TlIr(PO4)2 [No. 4], nitrogen dopant on an oxygen site
functional: ML-r2SCAN with HSE06 band edges
remark: further charges may be stable
(0/-) defect level above the top of the valence band: 1.2 eV

Cu6Zn3Sn3Te4S8 [Cm], Cu vacancy
functional: ML-r2SCAN with HSE06 band edges
remark: further charges may be stable
(0/-) defect level above the top of the valence band: 0.0 eV